Every entry in this file is a machine-learned estimate of what the listed functional would return, not a calculated or measured result. Some random noise has been added.

Next is an overlayer of Ta(110) on B-type pentoxide-type Nb2O5(111) with 7.9 Si atoms per square nanometre at the buried interface (remark: this method failed a lab check: a work of adhesion's change between two substrates), where estimated r2SCAN+rVV10 puts the work of separation at 1.1 J/m2.
System: the P4V complex in Ge (Fd-3m) with an extra Hf atom between lattice sites attached; functional: estimated HSE06; sequential binding energy (energy with which the preformed neutral cluster holds one further neutral interstitial): 3.1 eV.
The estimated HSE06 functional places the overall cluster binding energy (all species neutral, positive when more stable than the fully separated parts) for the vacancy-dopant cluster Se4V in germanium at 8.90 eV.
Estimated HSE06 predicts the pair stabilization energy (energy saved by combining two neutral defects into a neutral complex) for a pair of adjacent defects in Ge (Fd-3m) comprising Re at a site normally held by Ge and Be occupying one Ge site to be about 0.2 eV.
The separation energy per unit area (after relaxation, impurity kept on the side that minimizes the energy) for Ta(110) on rhombohedral trifluoride-type AlF3(01-12) with 10.4 atoms/nm² of S where the two meet (remark: not checked against measurements), according to estimated r2SCAN, is 0.0 J/m2.
The estimated r2SCAN value of the segregation energy (final minus initial energy as the dopant leaves the semiconductor interior for the best interface site) for an extra Nb atom between lattice sites at the interface of Sb (arsenic type) on Ge(001) (remark: an idealized interface) is -2.2 eV.
The entry for one vanadium atom in an interstitial position attached to a vacant site bordered by two Bi in substitutional positions in Si (Fd-3m) records the estimated HSE06 interstitial detachment energy (cost of moving the added interstitial far from the cluster, all species neutral) as 1.73 eV.
Applied to an interface holding F at a dose of 6.4e14 cm^-2 between Rh(111) and LiF(110) (rock salt structure) (remark: not checked against measurements), estimated r2SCAN gives the work of separation after relaxation as 0.7 J/m².
Q: What is the estimated HSE06 pair binding strength (energy by which the neutral pair lies below its separate neutral constituents) for a complex of an extra Al atom between lattice sites and an extra Cu atom between lattice sites at nearest-neighbour separation in silicon? A: 0.3 eV.
The entry for the first-neighbour pair formed by one Ti atom in an interstitial position and Pt on the Ti sublattice in rutile TiO2 (remark: all defects neutral) records the estimated HSE06 defect-pair binding energy as 2.64 eV.
The work of separation obtained with estimated r2SCAN+rVV10 for Pb(111) on AlF3(01-12) (rhombohedral trifluoride structure) with Ti at 1/3 monolayer coverage trapped beneath the film (remark: this method failed a lab check: a work of adhesion's change between two substrates) is about 0.5 J/m2.
Evaluating the attachment energy (one extra neutral interstitial joining a neutral cluster, positive if bound) for an interstitial Zn atom trapped by the vacancy-centred SV cluster in germanium with estimated HSE06 gives 4.1 eV.
If estimated r2SCAN+rVV10 is used for the Co(0001)/In2O3(11-20) (corundum structure) interface after the addition of 2.9e14 O atoms per square centimetre (remark: this method failed a lab check: a work of adhesion's change between two substrates), the resulting work of separation (relaxed, with the impurity staying on whichever surface gives the lower energy) is about 1.8 J/m².
